compound	symmetry	method	SOC-induced valence-band spin splitting [meV]
Co₃Rb₂S₄	Fmmm	ML-r²SCAN + SOC	0.00
SnRbF₃	P2₁/m	ML-r²SCAN + SOC	0.00
Sn₁₈H₁₄I₄N₂O₆	P1̄	ML-r²SCAN + SOC	0.00
potassium tetrafluorobromate (KBrF₄)	I4/mcm	ML-r²SCAN + SOC	0.00
SbRhCl₆	C2	ML-r²SCAN + SOC	24.79
Cs5CuO2(OH)2	P43212	ML-r²SCAN + SOC	0.13
AgLaTeS	P2₁	ML-r²SCAN + SOC	11.55
Cs11La13N2S23	Pm	ML-r²SCAN + SOC	0.02